Y3Nb/ZrO2, with 2 O/nm² at the interface was studied in ML-r²SCAN (remark: a learned potential made the glass; this method failed a lab check), where its effective work function equals 3.52 eV.
Within ML-r²SCAN, InW/Al2O3 (remark: a learned potential made the glass; this method failed a lab check) is found to have an effective work function of 4.12 eV.
CuCa on amorphous ZrO2 was studied in ML-r²SCAN (remark: a learned potential made the glass; this method failed a lab check), where its effective work function equals 3.55 eV.
Within ML-r²SCAN, Ni3Ru/HfO2, with 2 O/nm² at the interface (remark: a learned potential made the glass; this method failed a lab check) is found to have an effective work function of 4.72 eV.
Ir3Zr/HfSiO4 was studied in ML-r²SCAN (remark: a learned potential made the glass; this method failed a lab check), where its effective work function equals 4.49 eV.
Hf3Ru/HfSiO4 was studied in ML-r²SCAN (remark: a learned potential made the glass; this method failed a lab check), where its effective work function equals 3.92 eV.
CaPt on amorphous HfO2 with 4.5 O/nm² between them was studied in ML-r²SCAN (remark: a learned potential made the glass; this method failed a lab check), where its effective work function equals 3.93 eV.
crystalline WAlN2/ZrO2, with 7 O/nm² at the interface was studied in ML-r²SCAN (remark: a learned potential made the glass; this method failed a lab check), where its effective work function equals 4.52 eV.
Ru3Os/SiO2 was studied in ML-r²SCAN (remark: a learned potential made the glass; this method failed a lab check), where its effective work function equals 4.41 eV.
Zn3Si/HfO2 was studied in ML-r²SCAN (remark: a learned potential made the glass; this method failed a lab check), where its effective work function equals 3.81 eV.
Within ML-r²SCAN, Ni3Sc on amorphous ZrO2 with 4.5 O/nm² between them (remark: a learned potential made the glass; this method failed a lab check) is found to have an effective work function of 4.04 eV.
Within ML-r²SCAN, Cd3Mo/SiO2 (remark: a learned potential made the glass; this method failed a lab check) is found to have an effective work function of 3.81 eV.
crystalline LaMoC2/HfO2, with 4.5 O/nm² at the interface was studied in ML-r²SCAN (remark: a learned potential made the glass; this method failed a lab check), where its effective work function equals 3.60 eV.
crystalline HfW/Al2O3 was studied in ML-r²SCAN (remark: a learned potential made the glass; this method failed a lab check), where its effective work function equals 3.83 eV.
crystalline NbVC2/Al2O3, with 4.5 O/nm² at the interface was studied in ML-r²SCAN (remark: a learned potential made the glass; this method failed a lab check), where its effective work function equals 4.13 eV.
Ba3Ti on amorphous HfO2 was studied in ML-r²SCAN (remark: a learned potential made the glass; this method failed a lab check), where its effective work function equals 3.26 eV.
Hf3Rh/ZrO2 was studied in ML-r²SCAN (remark: a learned potential made the glass; this method failed a lab check), where its effective work function equals 3.67 eV.
Within ML-r²SCAN, crystalline OsW on amorphous HfO2 (remark: a learned potential made the glass; this method failed a lab check) is found to have an effective work function of 4.30 eV.
Within ML-r²SCAN, largely disordered HfRu/HfSiO4, with 7 O/nm² at the interface (remark: a learned potential made the glass; this method failed a lab check) is found to have an effective work function of 4.34 eV.
Within ML-r²SCAN, Nb3Ba/Al2O3 (remark: a learned potential made the glass; this method failed a lab check) is found to have an effective work function of 3.29 eV.
Zr3Ta/SiO2 was studied in ML-r²SCAN (remark: a learned potential made the glass; this method failed a lab check), where its effective work function equals 3.67 eV.
largely disordered AgOs/SiO2 was studied in ML-r²SCAN (remark: a learned potential made the glass; this method failed a lab check), where its effective work function equals 3.98 eV.
Within ML-r²SCAN, In3Ta/SiO2 (remark: a learned potential made the glass; this method failed a lab check) is found to have an effective work function of 4.16 eV.
Nb3Y on amorphous Al2O3 was studied in ML-r²SCAN (remark: a learned potential made the glass; this method failed a lab check), where its effective work function equals 3.47 eV.